Provenance: each value below was estimated by a machine-learned model emulating the named method, and none was calculated or measured. Some random noise has been added.

If you need the minimum segregation energy (interface minus semiconductor interior, at the most favourable site) for one Sc atom in an interstitial position located at the SiGe(001)/W (bcc) boundary (remark: an idealized interface), surrogate r2SCAN gives -2.7 eV.
The surrogate HSE06 result for the pair binding energy (neutral charge states, negative if unbound) of a single H atom replacing C next to a single Ni atom replacing Si in 4H-SiC is 2.4 eV.
When a single Sb atom replacing Te immediately neighbouring an interstitial Mo atom in zinc-blende ZnTe is treated with surrogate HSE06, the pair binding energy (neutral charge states, negative if unbound) is 2.26 eV.
The surrogate r2SCAN functional places the interface segregation energy (referenced to the dopant inside the semiconductor, negative if the best interface site attracts it) for one S atom in place of a host Si atom at the boundary between Si(110) and a film of CuAl (remark: an idealized interface) at -2.7 eV.
Next is interstitial Fe added to a vacancy decorated with four Si on adjacent substitutional sites in Ge, where surrogate HSE06 puts the incremental binding energy (separate cluster and interstitial minus the combined complex, all neutral) at 4.4 eV.
Method: surrogate r2SCAN; property: segregation energy (dopant energy at the best interface site minus that inside the semiconductor); structure: an extra Cr atom between lattice sites at the interface of amorphous Sn0.6Zn0.4O1.6 on Si(001) (remark: an idealized interface; a learned potential made the glass); value: about -0.6 eV.
Surrogate HSE06 | silicon containing the Cl_i defect attached to the vacancy-centred Sn4V cluster | interstitial detachment energy (cost of moving the added interstitial far from the cluster, all species neutral) | about 1.6 eV
Using surrogate HSE06, we find that the trap binding energy (last interstitial only, all species neutral, positive if trapped) for the H_i defect attached to a vacancy whose nearest neighbours include three Be in germanium is about 2.6 eV.
In the surrogate r2SCAN+rVV10 description of an overlayer of Co(0001) on AlN(10-10) (wurtzite structure) with C at 6.5 atoms per nm² at the buried interface (remark: this method failed its lab check), the film-substrate work of separation (including relaxation, with the impurity remaining on the surface where it is more stable) is 2.8 J/m2.
Entry for the V_O defect with substitutional Mn on the Mg site as its nearest neighbour in MgO: surrogate HSE06 defect binding energy (pair and separate parts all uncharged, positive means bound) = about 1.40 eV.
Modelling a pair of adjacent defects in SiGe comprising the Ge vacancy and Hf at a site normally held by Ge with surrogate HSE06, one finds that the binding energy (energy released when two neutral defects form a neutral pair) is 2.99 eV.
The table lists the surrogate HSE06 complex binding energy (sum of the two neutral formation energies minus that of the neutral pair) for Na occupying one Si site directly beside O at an interstitial site in Si (Fd-3m) as 2.0 eV.
For one Ru atom in an interstitial position in the first coordination shell of the V_Ga defect in zinc-blende GaP, the binding energy (neutral pair relative to its separate neutral parts, positive if bound) expected from surrogate HSE06 is 5.15 eV.
This section concerns the complex formed when an extra Pt atom between lattice sites joins a complex of one vacancy and one Te on adjoining lattice sites in germanium, whose interstitial binding energy (relative to the existing neutral cluster and a distant neutral interstitial, positive if bound) in surrogate HSE06 is 3.53 eV.
Using surrogate HSE06, we find that the neutral binding energy (referenced to the two isolated neutral defects, positive if pairing is favoured) for Br at a site normally held by S in the first coordination shell of interstitial N in WS2 (P63/mmc) is about 0.1 eV.
